Estimates, from a fitted model

For each compound: ML-estimated tensile modulus [GPa]; ML-estimated volume per atom [Å³ per atom]
Ta0.6V0.4 = 140 16.49
Sr3P2 = 54 30.5
Ir0.37Re0.63 = 557 14.36
Hf2.3Ni2Sn0.7 = 190 16.98
Ti0.7W0.3C = 519 10.26
Zn0.23Pt0.77O = 160 11.71
Ti0.85Cr0.15B2 = 539 8.51
SrH2O2 = 48 11.96
Ba0.92Sb2.85Ni4Sn9.15 = 110 22.7
Al2P = 110 18.69
B2Ir = 290 9.13
MnBaSi = 52 26.1
ordered Ti0.4Hf0.6 (P63/mmc, no. 194) = 120 20.6
Ho2SrSc2O7 = 210 12.98
Mg2AsN3 = 200 11.85
HfFeTa3N7 = 320 10.99
Ta4.1Ti3.9O0.02 = 90 17.74
LuSiGe = 140 18.73
ZrTiCrNbHfC5 = 420 11.20
H4PdC3BrN3O3 = 19 13.05
Er0.667Yb0.667Lu0.6003In0.0667Si2O7 = 190 12.62
Be3Pd2 = 200 10.58
MnCrNi = 180 12.48
RuC = 400 9.85
BaB4Ge2 = 160 14.39
Nb2P0.78As0.22C = 350 13.54
Zr0.96Sm0.04N0.935 = 380 12.28
Ti0.8Ta0.2B = 460 10.67
Ti0.19Nb0.81B (Pnma) = 490 11.20
GeHf2Sn = 150 20.1
TaGd3O7 = 190 13.66
Ta3Ho13O27 = 210 13.33